compound; functional; remark; predicted Tauc optical gap [eV]
amorphous Zr67Si21Li12 oxide; ML-r2SCAN with HSE06's shift; "a learned potential made the glass; this method failed a lab check"; 5.32